Machine-learning estimates, not calculations

surrogate HSE06 gives a single Hf vacancy with Y occupying one Hf site as its nearest neighbour in monoclinic HfO2 (P21/c) an energy gain upon Y_Hf(-1) + v_Hf(-2) → Y_Hf–v_Hf(-3) of 0.09 eV.
ML-estimated HSE06 gives a complex of N on the O site and a W_Zr substitution in monoclinic ZrO2 a charge-conserving binding energy for N_O(+4) + W_Zr(+2) → N_O–W_Zr(+6) of -1.2 eV.
ML-predicted HSE06 gives the Ba_Al-Li_i pair in wurtzite AlN a pair binding energy at total charge +1 of 0.61 eV.
ML-estimated HSE06 gives Ti on Si's site next to interstitial Cl in 3C-SiC a neutral binding energy of 0.8 eV.
surrogate HSE06 gives C substituting for O next to C at a site normally held by In in bixbyite In2O3 a pair binding energy (C_In(+1) + C_O(+2) + e⁻ → C_In–C_O(+2)) of 3.25 eV.
estimated HSE06 gives F on the N site paired with a Sn atom occupying a Ga site in wurtzite GaN a reaction energy gain for F_N(0) + Sn_Ga(+1) → F_N–Sn_Ga(+1) of 1.11 eV.
surrogate HSE06 predicts that substitutional vanadium paired with a nitrogen interstitial in c-Si has a binding energy for (vanadium_Si–N_i)[0] formed from vanadium_Si[0] + N_i[0] (energy cost of separating the pair) of 1.51 eV.
ML-predicted HSE06 gives a vacancy of Zn next to a vacancy of Zn in ZnTe (F-43m) a binding energy (positive if they attract) (v_Zn(-2) + v_Zn(-1) → v_Zn–v_Zn(-3)) of -0.22 eV.
ML-estimated HSE06 gives Sn on Ti's site next to Zn on Ti's site in rutile TiO2 (P42/mnm) a pair binding energy at total charge -2 of -0.04 eV.
surrogate HSE06 gives one Hf atom in place of a host Ga atom in the first coordination shell of one O atom in an interstitial position in InGaZnO4 (P2/m) (an ordered alloy) a Fermi-level-dependent binding energy at the conduction band's bottom of 1.51 eV.
estimated HSE06 predicts that Mo on the Ga sublattice immediately neighbouring Ti at a site normally held by Ga in β-Ga2O3 (C2/m) has a neutral complex dissociation energy of 0.05 eV.
ML-predicted HSE06 predicts that Mg substituting for C directly beside the K_i defect in diamond has a fixed-charge binding energy (q = 0) of 2.74 eV.